{"compound": "ordered HfTe0.5S1.5(10-10) surface", "space_group": "#164", "system": "from the bulk band edges", "method": "ML-HSE06", "ionization energy [eV]": 5.78}